Estimates for ideal, clean interfaces

surrogate r2SCAN+rVV10 run on P-6m2 WC(11-20)/Pnna BiTaO4(010) interface (remark: this method failed a lab check: work of separation) finished: W_sep = 2.34 J m-2
surrogate r2SCAN+rVV10 run on I4mm BaSrTi2O6(110) [perovskite (100)]/P4/nmm LaCuOS(102) interface finished: W_sep = 1.49 J m-2
surrogate r2SCAN+rVV10 run on P63/mmc MoSe2(0001)/I4/m CsAgO(100) interface finished: W_sep = 0.2 J m-2
surrogate r2SCAN+rVV10 run on Ca(111) on B-ended TiB2(0001) (aluminium diboride structure) (remark: this method has passed no lab check, and failed one on pairs that react) finished: W_sep = 3.71 J m-2
surrogate r2SCAN+rVV10 run on R-3m MoB2(10-14)/Fm-3m Al(100) interface finished: W_sep = 2.84 J m-2
surrogate r2SCAN+rVV10 run on P-3m1 Ta2C(01-11)/Ima2 Ba2In2O5(100) interface (remark: this method failed a lab check: work of separation) finished: W_sep = 2.85 J m-2
surrogate r2SCAN+rVV10 run on Im-3m Mo(110)/R-3 ZnPdF6(0001) interface (remark: this method failed a lab check: work of separation) finished: W_sep = 5.16 J m-2
surrogate r2SCAN+rVV10 run on R32 Ni3S2(21-31)/Pm-3m YB6(110) interface finished: W_sep = 1.72 J m-2